Estimates from a network trained on simulations (not calculations)

[ML-r2SCAN+rVV10 with HSE06 band edges] orthorhombic Na2PtO2 (011) grown on cubic AlAs (110), fit 2: valence band discontinuity ΔE_v (positive if higher in the film) = 0.85 eV
[ML-DFT-r2SCAN] SrNi3B2 in P63/mmc: modulus of rigidity (G) = 66 GPa
[ML-DFT-r2SCAN] crystalline W3ZrC4/Al2O3 gate stack (remark: a learned potential made the glass; this method failed a lab check): effective work function (EWF) = 3.97 eV
[ML-r2SCAN+rVV10] Au(001) on V-ended VB2(0001) (aluminium diboride structure) (remark: this method failed a lab check): ideal work of separation (W_sep) = 4.15 J/m2
[ML-DFT-r2SCAN] Mg in Im-3m, No. 229, single gold impurity atom: solution enthalpy referenced to the pure solute element = -1.03 eV
[ML-DFT-r2SCAN] Nb15IrSi16 in Cm, No. 8: modulus of rigidity (G) = 104 GPa
[ML-r2SCAN+rVV10] interface between Ba (110) and rock salt-structured LiCl (001) (remark: this method failed a lab check): ideal work of separation (W_sep) = 0.22 J/m2
[ML-DFT-HSE06] KZn2(BO3)Cl2 in R32, No. 155, substitutional selenium on the chlorine site (Se(Cl)) (remark: further charges may be stable): charge-state transition level (0/1−) referenced to the VBM = 3.10 eV